ML estimates for materials that may not exist:

## interface between Zn(0001) and corundum-type In2O3(11−20)
ML-r2SCAN+rVV10 with HSE06 band edges results
n-type barrier height: -0.59 eV

## interface between TiN(001) and corundum-type In2O3(0001)
ML-r2SCAN+rVV10 with HSE06 band edges results
n-type barrier height: -0.74 eV

## interface between CoAl(110) and zinc blende-type SiC(110)
ML-r2SCAN+rVV10 with HSE06 band edges results
n-type barrier height: 0.57 eV

## interface between Al(111) and corundum-type In2O3(01−12)
ML-r2SCAN+rVV10 with HSE06 band edges results
n-type barrier height: -0.58 eV

## interface between V(110) and Li2O(111)
ML-r2SCAN+rVV10 with HSE06 band edges results
n-type barrier height: 3.84 eV

## Na(110) on SiO2(101) (α-cristobalite structure)
ML-r2SCAN+rVV10 with HSE06 band edges results
n-type barrier height: 2.02 eV

## interface between Nb(110) and BaF2(111)
ML-r2SCAN+rVV10 with HSE06 band edges results
n-type barrier height: 2.29 eV

## interface between Hf(0001) and Mg-ended KMgF3(001)
ML-r2SCAN+rVV10 with HSE06 band edges results
n-type barrier height: 3.30 eV

## interface between Cu(001) and Ta3N5(110)
ML-r2SCAN+rVV10 with HSE06 band edges results
n-type barrier height: 0.36 eV

## interface between Pb(001) and YOF(0001)
ML-r2SCAN+rVV10 with HSE06 band edges results
n-type barrier height: 2.85 eV

## Pd(111) on Ta2O5(110) (B-type pentoxide structure)
ML-r2SCAN+rVV10 with HSE06 band edges results
n-type barrier height: 2.46 eV

## interface between Ir(001) and KMgF3(110)
ML-r2SCAN+rVV10 with HSE06 band edges results
n-type barrier height: 4.10 eV

## interface between Ni(001) and BeO(10−10)
ML-r2SCAN+rVV10 with HSE06 band edges results
n-type barrier height: 5.31 eV

## interface between Au(001) and La2SiO5(−101)
ML-r2SCAN+rVV10 with HSE06 band edges results
n-type barrier height: 3.55 eV

## interface between CuAu(101) and K-ended KMgF3(001)
ML-r2SCAN+rVV10 with HSE06 band edges results
n-type barrier height: 5.84 eV

## interface between Ir(111) and KCl(001)
ML-r2SCAN+rVV10 with HSE06 band edges results
n-type barrier height: 3.60 eV

## interface between NiAl(110) and β-gallia-type Ga2O3(100)
ML-r2SCAN+rVV10 with HSE06 band edges results
n-type barrier height: 0.29 eV

## interface between TiAl(101) and BeO(10−10)
ML-r2SCAN+rVV10 with HSE06 band edges results
n-type barrier height: 4.84 eV

## Sb(0001) on LaGaO3(010) (orthorhombic perovskite structure)
ML-r2SCAN+rVV10 with HSE06 band edges results
n-type barrier height: 2.36 eV

## interface between Y(0001) and MgTiO3(10−14)
ML-r2SCAN+rVV10 with HSE06 band edges results
n-type barrier height: 0.69 eV

## interface between RuAl(110) and Sr-ended SrSnO3(010)
ML-r2SCAN+rVV10 with HSE06 band edges results
n-type barrier height: 0.20 eV

## interface between Cu(111) and LaScO3(100)
ML-r2SCAN+rVV10 with HSE06 band edges results
n-type barrier height: 2.44 eV

## interface between Mo(110) and BAs(110)
ML-r2SCAN+rVV10 with HSE06 band edges results
n-type barrier height: 1.40 eV

## V(110) on ZnF2(110) (rutile structure)
ML-r2SCAN+rVV10 with HSE06 band edges results
n-type barrier height: 1.34 eV

## Ir(111) on NaTaO3(010) (orthorhombic perovskite structure)
ML-r2SCAN+rVV10 with HSE06 band edges results
n-type barrier height: 0.99 eV

## interface between Ti(0001) and BeO(10−10)
ML-r2SCAN+rVV10 with HSE06 band edges results
n-type barrier height: 4.59 eV

## interface between Re(0001) and LaOCl(001)
ML-r2SCAN+rVV10 with HSE06 band edges results
n-type barrier height: 1.70 eV

## interface between Pd(001) and KMgF3(110)
ML-r2SCAN+rVV10 with HSE06 band edges results
n-type barrier height: 4.01 eV

## interface between RuAl(110) and CaWO4(112)
ML-r2SCAN+rVV10 with HSE06 band edges results
n-type barrier height: 1.36 eV

## interface between Pd(001) and diamond-type C(001)
ML-r2SCAN+rVV10 with HSE06 band edges results
n-type barrier height: 4.46 eV

## interface between Pt(001) and WO3(001)
ML-r2SCAN+rVV10 with HSE06 band edges results
n-type barrier height: 0.34 eV

## interface between Ni(111) and HfGeO4(001)
ML-r2SCAN+rVV10 with HSE06 band edges results
n-type barrier height: 2.09 eV